We used a machine-learned model to estimate what the named method would give for every value below; these are not calculations or measurements. Some random noise has been added.

Turning to the Fe_i defect at the interface between PdGa5 and Si(001) (remark: an idealized interface), the ML-estimated r2SCAN interfacial segregation energy (energy at the preferred interface site, taking the semiconductor interior as zero) amounts to -2.2 eV.
Checked the ML-estimated r2SCAN dopant segregation energy (positive if the dopant prefers the semiconductor interior to every interface site) for a single Sb atom replacing Si at the plane of contact between Nb3Rh (relaxed from COD 1538197) and SiGe(110) (remark: an idealized interface) and got -1.5 eV.
Going by ML-estimated r2SCAN, the best-site segregation energy for substitutional Bi at the Nb3Sn/Si(001) interface (remark: an idealized interface) should be about -2.0 eV.
For the segregation energy (best interface site versus semiconductor bulk, negative values favour pile-up) for an interstitial Fe atom at the interface that Si(110) forms with Pd (remark: an idealized interface), the ML-estimated r2SCAN value is -2.0 eV.
